Surrogate-model predictions

| Formula | Case | Functional | Pair binding energy (P_Hf(+1) + P_O(-1) → P_Hf–P_O(0)) [eV] |
|---|---|---|---|
| polar orthorhombic HfO2 | nearest-neighbour configuration of P at a site normally held by O and P at a site normally held by Hf | ML-estimated HSE06 | 2.01 |